# Machine-learning estimates

We ran ML-r²SCAN on the a-HfO2–PdTa interface (remark: a learned potential made the glass; this method failed a lab check) and found that its Φm,eff is 4.0 eV. We ran ML-r2SCAN with HSE06 band edges on Cu3Se2 on a Si(001) substrate, with Cl segregation (remark: this method failed a lab check) and found that its ΦBn is 0.5 eV. When CaVAs2O7 (P21/c) is calculated with ML-r2SCAN+U, the hole effective mass mp* is 16 m_0. We ran an ML model of a learned potential on amorphous Ge73Ti27 oxide and found that its ρ_mass is 3.4 g/cc.